Within ML-r2SCAN+rVV10, Rb2TiTeS2 (Cmcm, orthorhombic) is found to have a hole mass of 0.67 m_e.
CdInCrS4 (Imma, orthorhombic) was studied in ML-r2SCAN+rVV10, averaged at 300 K, where its mean hole mass equals 1.43 mₑ.
SnCl4·8H2O (C2/c) was studied in ML-r2SCAN+rVV10, where its hole mass equals 14.1 m_e.
Within ML-r2SCAN+rVV10, without spin-orbit coupling, averaged at 300 K, over all directions, Rb2LiVSe4 (Fddd, orthorhombic) is found to have a mean hole mass of 1.54 mₑ.
BaBOF3 (Immm, orthorhombic) was studied in ML-r²SCAN, where its hole mass equals 4.7 m_e.
In2Ni4SnGeO11 (P21) was studied in ML-r2SCAN+rVV10, where its hole mass equals 5.8 m_e.
RbGe3RuCl3F9 (P-31c, trigonal) was studied in ML-r²SCAN, where its hole mass equals 11.8 m_e.
Within ML-r2SCAN+rVV10, Pb2CdBr6 (P1, triclinic) is found to have a hole mass of 2.14 m_e.
Within ML-r2SCAN+rVV10, KInAs (C2/m, monoclinic) is found to have a hole mass of 0.70 m_e.
Cd(IO3)2 (P2_1, monoclinic) was studied in ML-r2SCAN+rVV10, where its hole mass equals 4.4 m_e.
Zn2In2RhVO9 (Cmcm, orthorhombic) was studied in ML-r²SCAN, where its hole mass equals 2.86 m_e.
KFe(HSiO2)3 (C2/c, monoclinic) was studied in ML-r2SCAN+U, where its hole mass equals 28.1 m_e.
Within ML-r²SCAN, Na2Dy2Ti3O10 (P3m1, trigonal) is found to have a hole mass of 3.4 m_e.
Within ML-r²SCAN, Fr2CaBe2F8 (R-3, rhombohedral) is found to have a hole mass of 21.7 m_e.
FePtSb2Te2 (P2_1, monoclinic) was studied in ML-r²SCAN, where its hole mass equals 0.74 m_e.
CrCuW2O8 (P2/c, monoclinic) was studied in ML-r²SCAN, where its hole mass equals 5.3 m_e.